crystal	symmetry	functional	remark	result
BaLaAg4(11-21) slab	P6/mmm	ML-r2SCAN	-	work function 2.9 eV
Ta14AuS2(101) slab	I4/mmm	ML-r2SCAN+rVV10	-	work function 4.1 eV
barium fluoride	R3c	ML-r2SCAN+rVV10	without LO-TO splitting	highest-frequency Γ mode without LO–TO splitting 308 1/cm
amorphous Si0.9Tb0.1O1.95 on 4H-SiC	-	ML-r2SCAN with hybrid band edges	a learned potential made the glass; this method failed a lab check; 4f levels left out	conduction band discontinuity (insulator minus the semiconductor) 2.7 eV